Estimated by a model fitted to DFT

When Zr substituting for Ga in the first coordination shell of Ni at an interstitial site in β-Ga2O3 is calculated with ML-HSE06 (remark: shallow levels aren't counted), the +3/+2 thermodynamic level (from VBM) is 2.06 eV.
When Ta migration by the interstitial mechanism in ZnTe (F-43m) (zinc-blende, charge +3) is calculated with estimated HSE06, the kinetic barrier to long-range diffusion is 1.58 eV.
We ran ML-HSE06 on a Ca atom occupying an Al site next to a Sb atom occupying an Al site in alpha-Al2O3 (R-3c) (remark: shallow levels aren't counted) and found that its energy of the +3/+2 transition above the valence band top is 0.04 eV.
We ran surrogate HSE06 on a complex of substitutional As on the O sublattice and a Na_i interstitial in α-quartz SiO2 (remark: shallow levels aren't counted) and found that its transition level for 0/-2 relative to the VBM is 7.23 eV.
We ran estimated HSE06 on phosphorus on the hafnium site paired with tungsten substituting for hafnium in monoclinic HfO2 (P21/c) and found that its fixed-charge binding energy for P_Hf(+1) + W_Hf(0) → P_Hf–W_Hf(+1) is 0.21 eV.
When the Na_i defect directly beside a single C interstitial in wurtzite AlN (P63mc) is calculated with estimated HSE06 (remark: shallow levels aren't counted), the energy of the +1/0 transition above the valence band top is 2.93 eV.
We ran surrogate HSE06 on Ba on Be's site next to Zn on Be's site in wurtzite BeO and found that its binding energy for all-neutral constituents is 0.09 eV.
When the N vacancy next to Mn on the Si sublattice in sinoite (Si2N2O) is calculated with surrogate HSE06, the equilibrium binding energy at the conduction band's bottom is -0.4 eV.
We ran surrogate HSE06 on a single Be interstitial directly beside the S_N substitutional defect in α-GaN and found that its charge-neutral pair binding energy is -0.38 eV.
We ran ML-HSE06 on S occupying one O site in the first coordination shell of the Fe_i defect in rutile TiO2 and found that its energy lowering upon pairing, S_O(0) + Fe_i(+2) → S_O–Fe_i(+2) is 0.29 eV.
When In on Zr's site next to Sr on Zr's site in HfZrO4 (Pc) (an ordered alloy) is calculated with estimated HSE06 (remark: shallow levels aren't counted), the +1/0 level relative to the VBM is 0.6 eV.
When Si-site Ga with an adjacent Si vacancy carrying total charge -2 in Si (diamond-cubic) is calculated with estimated r2SCAN, the migration barrier is 1.12 eV.
We ran ML-estimated r2SCAN on molybdenum migration by the interstitial mechanism in GeO2 (P3121) (α-quartz, charge +2) and found that its rate-limiting migration barrier is 1.27 eV.
We ran estimated HSE06 on the W_Y-V_O pair in bixbyite Y2O3 (remark: shallow levels aren't counted) and found that its ε(-1/-3) referenced to the valence band edge is 5.21 eV.
When I on Te's site next to In on Cd's site in zinc-blende CdTe is calculated with ML-estimated HSE06 (remark: shallow levels aren't counted), the +2/0 transition level relative to the CBM (downward) is 0.14 eV.
When a complex of a Pd_Ge substitution and a vacant Si site in zinc-blende SiGe (F-43m) (an ordered alloy) is calculated with surrogate HSE06, the binding energy (Fermi level at mid-gap) is 1.75 eV.
When Cu occupying one Zn site paired with Fe substituting for Zn at nearest-neighbour distance in zincite (ZnO) is calculated with ML-predicted HSE06, the E_B (neutral) is 0.24 eV.
We ran estimated HSE06 on As on Ga's site next to interstitial vanadium (V, which isn't a vacancy) in zinc-blende GaAs (F-43m) and found that its pairing energy for (As_Ga–vanadium_i) (q = +2) formed from As_Ga (q = +1) + vanadium_i (q = +1) (> 0 is attractive) is 0.35 eV.
When a single Ca atom replacing Mo adjacent to F occupying one S site in bulk 2H-MoS2 is calculated with ML-estimated HSE06 (remark: shallow levels aren't counted), the energy of the 0/-1 transition above the valence band top is 0.26 eV.
We ran ML-estimated HSE06 on interstitial Cl next to interstitial H in 4H-SiC (remark: shallow levels aren't counted) and found that its transition level above valence band (0/-2) is 3.09 eV.
When N on interstitial sites in charge state +1 in AlAs (F-43m) (zinc-blende) is calculated with estimated HSE06, the migration barrier is 1.77 eV.
When yttrium migration by the interstitial mechanism in MgO (Fm-3m) (rock-salt, charge +1) is calculated with surrogate HSE06, the migration barrier is 1.52 eV.
When interstitial Na beside C on the F site in CaF2 (Fm-3m) is calculated with ML-HSE06, the binding energy with pair and constituents neutral is 5.09 eV.
When a complex of one Ga atom in place of a host La atom and a single Al atom replacing La at nearest-neighbour separation in hexagonal La2O3 (P-3m1) is calculated with ML-estimated HSE06, the binding energy when E_F lies at the conduction band's bottom is -0.21 eV.
When Ag on In's site next to interstitial N in crystalline InGaZnO4, with Ga and Zn ordered in rows is calculated with ML-HSE06, the stabilization energy of the pair in Ag_In(-2) + N_i(0) → Ag_In–N_i(-2) is 0.34 eV.
We ran ML-predicted HSE06 on interstitial Co carrying total charge +2 in ZrO2 (P42/nmc) (tetragonal) and found that its energy barrier for diffusion (excluding formation) is 2.22 eV.
We ran surrogate HSE06 on a complex of a Na atom occupying a Sn site and a Si_Sn substitution in alpha-SnO (P4/nmm) (remark: shallow levels aren't counted) and found that its thermodynamic 0/-1 level above the valence band is 0.1 eV.
We ran estimated HSE06 on substitutional F on the O site and one Ga atom in place of a host Ti atom on neighbouring sites in tetragonal SrTiO3 and found that its stabilization energy of the pair in F_O(+1) + Ga_Ti(-1) → F_O–Ga_Ti(0) is 0.08 eV.
We ran ML-predicted HSE06 on the nearest-neighbour pair of Mg at a site normally held by Si and Ga occupying one N site in beta-Si3N4 and found that its E_B (neutral) is 4.53 eV.
When O occupying one Se site directly beside La at a site normally held by W in 2H-WSe2 is calculated with ML-predicted HSE06, the binding energy of the complex formed via La_W(0) + O_Se(0) → La_W–O_Se(0) is 1.01 eV.
We ran ML-estimated HSE06 on a barium atom occupying an indium site paired with sulfur substituting for oxygen in bixbyite In2O3 and found that its pair binding energy at total charge -1 is 0.11 eV.
When substitutional lutetium on the indium sublattice paired with an oxygen interstitial in CuAu-I ordered InGaAs2 (P-4m2) (an ordered alloy) is calculated with ML-estimated HSE06, the binding energy associated with Lu_In(0) + O_i(0) → Lu_In–O_i(0) is 0.34 eV.